non-crystalline zirconium phosphorus magnesium niobium oxide (P/(Zr+P+Mg+Nb) = 0.33, Mg/(Zr+P+Mg+Nb) = 0.16, Nb/(Zr+P+Mg+Nb) = 0.06) by ML-r2SCAN with HSE06's shift (remark: a learned potential made the glass; this method failed a lab check) => predicted optical band gap E_g from the Tauc plot 5.0 eV
(32̄1̄8) Al₇GaLa₇CaO₂₄ surface [R3] by ML-r²SCAN => surface energy σ 1.5 J m-2
non-crystalline AlSiLaON (23.1 at.% Al, 13.6 at.% Si, 4.5 at.% La, 39.4 at.% O and 19.4 at.% N) by ML-r²SCAN (remark: a learned potential made the glass) => energy of formation (E_form) -2.5 eV per atom
amorphous Ag61S24Si15 oxide by ML-r2SCAN with HSE06's shift (remark: a learned potential made the glass; this method failed a lab check) => predicted optical band gap E_g from the Tauc plot 3.3 eV
non-crystalline indium tin silicon gallium oxide (Sn/(In+Sn+Si+Ga) = 0.38, Si/(In+Sn+Si+Ga) = 0.15, Ga/(In+Sn+Si+Ga) = 0.05) by ML-r2SCAN+rVV10 (remark: a learned potential made the glass) => modulus of elasticity 108 GPa
crystalline Hf₃TiC₄/a-HfO₂ stack by ML-r²SCAN (remark: a learned potential made the glass; this method failed a lab check) => effective work function (EWF) 4.7 eV
Be₄Se₃S [R3m] by ML-r²SCAN => static k value 7
V in W at 700 K by ML-r²SCAN => free energy change per solute atom on segregation from the bulk to grain boundaries -0.2 eV
Mo₄V₃Nb [P4/mmm] by ML-r²SCAN => predicted VBM–CBM gap 0.0 eV
La2MnZnC [P4/mmm] by ML-r²SCAN => room-temperature resistivity 70 micro-ohm cm
Al₃Y₂LiSi₂O₁₂ [I4₁/acd] by ML-r²SCAN => G 102 GPa
(011) Zn₂BeSi₃As₆ surface [Pna2₁] by ML-r²SCAN => surface energy σ 0.8 J m-2